Machine-learning estimates for known or invented materials (not simulated directly)

Formula, Space group, Method, Reflectance (450 nm) [%]
monoclinic Mg8RhAg2, C2/m, ML-r2SCAN meta-GGA, 71.5
Na2Tl6BiSe7, R-3m, ML-r2SCAN+rVV10, 42.6
tetragonal FeSi4AlGa2, P4/mmm, ML-r2SCAN meta-GGA, 59.3
tetragonal La2Pt4GeZn3, P-4m2, ML-r2SCAN meta-GGA, 44.5
La2NiAu3Ga4, Cmcm, ML-r2SCAN meta-GGA, 48.5
SrCa3NiSb6Rh4, Pm, ML-r2SCAN meta-GGA, 37.2
tetragonal YRhZnGe2, I-4m2, ML-r2SCAN meta-GGA, 46.0
triclinic Ni9In2Sn, P-1, ML-r2SCAN meta-GGA, 46.6